Q: What does ML-r²SCAN+rVV10 give for amorphous Ge₀.₂₄Te₀.₃₃Se₀.₄₃ (remark: a learned potential made the glass)?
A: The density is 4.72 g/cm³.

Q: What does ML-r2SCAN meta-GGA give for Ce2Th3Zr7Ge3O30 [P1]?
A: The shear modulus is 69 GPa.

Q: What does ML-r²SCAN with HSE06 band edges give for sulfur-site chlorine (Cl(S)) in trigonal SrMg₂S₃ [P3̄m1] (remark: further charges may be stable)?
A: The transition level above valence band (+1/0) is 3.51 eV.

Task: estimate the ML-r2SCAN meta-GGA result for orthorhombic Ba₂Pd₄Ga₃ [Cmce].
Answer: predicted band gap 0.00 eV